Machine-learning estimates, not calculations

When Sn on Si's site next to a vacancy of Si in α-quartz SiO2 [P3221] is calculated with ML-HSE06 (remark: shallow levels aren't counted), the transition level above valence band (+1/0) is 1.02 eV.
When the P(Zr)-W(Zr) complex in m-ZrO2 is calculated with surrogate HSE06 (remark: shallow levels aren't counted), the transition level above valence band (+3/+2) is 3.06 eV.